Surrogate-model predictions

## SiC (silicon carbide) (F$\bar{4}$3m, cubic), diffusion of the $\mathrm{Ni_{Si}}$-$\mathrm{V_{Si}}$ complex, 3C, 2+ charge state
ML-DFT (r2SCAN) results
migration barrier: 5.61 eV

## AlN (aluminum nitride) (P6$_{3}$mc, hexagonal), diffusion of the $\mathrm{Ta_{Al}}$-$\mathrm{V_{Al}}$ complex, wurtzite, 1- charge state
ML-hybrid DFT (HSE06) results
migration barrier: 3.05 eV